Estimates for ideal, clean interfaces

{"compound": "YSe(100) on NdSe(100)", "method": "ML-predicted r2SCAN+rVV10", "work of separation [J m-2]": 1.35}
{"compound": "Ca2Ge(100) on CaMoO4(101)", "method": "ML-predicted r2SCAN+rVV10", "work of separation [J m-2]": 1.13}
{"compound": "R-3m PdCoO2(01-12) on Pm-3m VTc(110)", "method": "ML-predicted r2SCAN+rVV10", "work of separation [J m-2]": 3.56}
{"compound": "P-3m1 Sb2Te(0001) on R-3m Sr2NBr(10-14)", "method": "ML-predicted r2SCAN+rVV10", "remark": "this method failed a lab check: work of separation", "work of separation [J m-2]": 0.5}